# ML estimates (not calculations)

crystal, symmetry, case, method, remark, result
amorphous SiO2/HfO2 with an oxide layer of 50% O and 50% Ti, -, -, ML-r²SCAN, a learned potential made the glass; this method failed a lab check; the HfO2 is largely crystalline, threshold voltage shift ΔVth -0.236 V
glassy Si0.82Ti0.14Y0.04O1.18N0.53, -, -, an ML model of a learned potential, -, ρ 2.77 g/cc
(116)-oriented LaRhAs surface, I41md, -, ML-r²SCAN, -, work function φ 3.52 eV
VSi2, P6222, "Si migration by the vacancy mechanism, path: the easiest", ML-r2SCAN on a learned potential's paths, -, activation energy for migration 0.48 eV